AlAs(110)–Ni₅Ga₃ interface; ML-r²SCAN with HSE06 band edges (remark: this method failed a lab check); Φ_Bn 0.81 eV
RbAg₂SbS₄ in I4̄2m, tetragonal; ML-r²SCAN; hole mass 0.66 m₀